# Values estimated by a neural network for real and hypothetical materials

We ran ML-DFT (r2SCAN) on K2NpIr3O12 in R-3m and found that its plasma frequency is 1.59 eV. We ran ML-DFT (r2SCAN) on CaLa2Ir4Au3 in Immm and found that its plasma frequency is 2.80 eV. When YIrPdSn2 in P21/m is calculated with ML-DFT (r2SCAN), the plasma frequency is 4.13 eV. When the Ca-La-Co-Tc compound Ca6La3Co2Tc in Pnma, no. 62 is calculated with ML-DFT (r2SCAN), the plasma frequency is 1.37 eV. We ran ML-DFT (r2SCAN) on Nb5V2Mo4 in Cmme and found that its plasma frequency is 6.05 eV. We ran ML-DFT (r2SCAN) on the Ta-V-Fe compound Ta2V3Fe in R-3m, no. 166 and found that its plasma frequency is 3.57 eV. When the Ba-Eu-Pd-Au compound Ba7EuPd16Au24 in P6/mmm, no. 191 is calculated with ML-DFT (r2SCAN), the plasma frequency is 3.17 eV. When chromium iron phosphide (CrFeP) in P-62m, no. 189 is calculated with ML-DFT (r2SCAN), the plasma frequency is 1.45 eV.